Learned estimates of DFT results for possibly hypothetical materials

| formula | space group | method | result |
|---|---|---|---|
| C7H3NF2 | P-1 | ML-hybrid DFT (HSE06) | estimated bandgap energy 3.5 eV |
| cesium hexafluorozirconate (Cs2ZrF6) | P-3m1 | ML-DFT (r2SCAN) | hole effective mass 21 mₑ |